Approximate values from a learned model for possibly hypothetical materials (not first-principles results):

compound  space group  theory  remark  result
YZn/F-terminated diamond (110) metal-semiconductor junction  -  ML-r2SCAN with HSE06 band edges  this method failed a lab check  E_c − E_F at the interface 0.79 eV
SrCaCo(PO4)2  P-1, #2  ML-r2SCAN+U  without LO-TO splitting  highest Γ-point phonon frequency 1141 1/cm